Machine-learning estimates for possibly hypothetical materials (not simulated directly)

compound; symmetry; system; method; remark; result
Sc4AgY2; Cmcm; -; ML-r²SCAN; -; permittivity at 633 nm (ε1) -1.9
Ti3LaAu; Cmcm; -; ML-r²SCAN; -; volume 21.1 Å³ per atom
polonium dioxide; Fm-3m; chlorine-on-oxygen substitution (ClO); ML-r2SCAN with HSE06 band edges; further charges may be stable; transition level below conduction band (+1/0) 0.00 eV
Ba3Na2Sr2N4; P-1; -; ML-r²SCAN; -; distance to the next valence band 0.043 eV